Properties predicted by machine learning for known or invented materials:

At the ML-r2SCAN level, the Ba3TaN3Cl2 (11-20) surface in P6_3cm shows an E_surf of 0.54 J/m².
At the ML-r2SCAN level, the (001) surface of Hf5Sn7 in I4mm shows an E_surf of 0.84 J/m².
At the ML-r2SCAN level, the Zr2GeTe (0001) surface in R3m shows an E_surf of 1.08 J/m².
According to ML-r2SCAN, the (201) surface of Y4Mg6Ni9Ag9 in P-42m has an E_surf of 1.21 J/m².
At the ML-r2SCAN level, the (10-17) surface of NaLuO2 in R-3m shows an E_surf of 1.00 J/m².
According to ML-r²SCAN+rVV10, the Sr2Pd3Ag4 (001) surface in Fmmm has an E_surf of 1.16 J/m².
According to ML-r2SCAN, the Hf4Zn2Al5 (001) surface in P2/m has an E_surf of 1.76 J/m².
At the ML-r2SCAN level, the Ag5Zn (20-21) surface in P-62m shows an E_surf of 0.97 J/m².
According to ML-r2SCAN, the Cr13Al3 (001) surface in Amm2 has an E_surf of 2.02 J/m².
At the ML-r2SCAN level, the Mg2SnV2O9 (10-14) surface in R-3c shows an E_surf of 0.88 J/m².
According to ML-r2SCAN, the In5Sc6O12 (001) surface in P2/m has an E_surf of 0.25 J/m².
At the ML-r2SCAN level, the CoSi (100) surface in Cmcm shows an E_surf of 2.06 J/m².
According to ML-r²SCAN+rVV10, the NaSnCl3 (100) surface in Pnma has an E_surf of 0.24 J/m².
At the ML-r²SCAN+rVV10 level, the RbKAuBi (011) surface in Pmmn shows an E_surf of 0.33 J/m².
According to ML-r2SCAN, the Sc7Ti8N16 (10-11) surface in P-3m1 has an E_surf of 2.01 J/m².
According to ML-r2SCAN, the Cd2BiYGa2O8 (010) surface in Pmc2_1 has an E_surf of 0.94 J/m².